amorphous zirconium strontium aluminum lanthanum oxynitride (Sr/(Zr+Sr+Al+La) = 0.33, Al/(Zr+Sr+Al+La) = 0.17, La/(Zr+Sr+Al+La) = 0.05, N/(N+O) = 0.25) by ML-r²SCAN (remark: a learned potential made the glass) -> static dielectric constant 17.4
TiC(100)–1L-WSi2N4 interface by ML-r2SCAN+rVV10 -> unrelaxed work of separation 0.40 J/m²